Surrogate-model predictions

{"compound": "orthorhombic InBr(110)/zinc-blende AgI(110)", "method": "surrogate r2SCAN+rVV10", "work of separation [J/m²]": 0.4}
{"compound": "B-terminated CuAl2-type Ta₂B(001) with an Ag(001) overlayer", "method": "surrogate r2SCAN+rVV10", "remark": "this method has passed no lab check, and failed one on pairs that react", "work of separation [J/m²]": 2.7}
{"compound": "cubic ScSe(100)/cubic Cu₃Au(111)", "method": "surrogate r2SCAN+rVV10", "work of separation [J/m²]": 1.6}
{"compound": "MgCu2-type YNi₂(110)/tetragonal TiAl₃(112)", "method": "surrogate r2SCAN+rVV10", "work of separation [J/m²]": 3.7}
{"compound": "α-Tl(101̄0)/tetragonal BaAl₂Te₄(100)", "method": "surrogate r2SCAN+rVV10", "remark": "this method failed a lab check: work of separation", "work of separation [J/m²]": 0.3}
{"compound": "R-3m As(0001) on Fm-3m Pd(111)", "method": "surrogate r2SCAN+rVV10", "work of separation [J/m²]": 2.2}
{"compound": "orthorhombic FeB(210)/tetragonal PrOI(001)", "method": "surrogate r2SCAN+rVV10", "remark": "this method failed a lab check: work of separation", "work of separation [J/m²]": 0.4}
{"compound": "P63/mmc Ru2B3(10-12) on Pm-3m HfIr3(100)", "method": "surrogate r2SCAN+rVV10", "work of separation [J/m²]": 5.6}